These calculated values have been blurred a little, so none is exact

Q: What does approximate DFT-HSE06 give for Mg on Hf's site next to Sn on Hf's site in monoclinic HfO2 (P21/c)?
A: The (-4/-2) CTL above the VBM is 4.69 eV.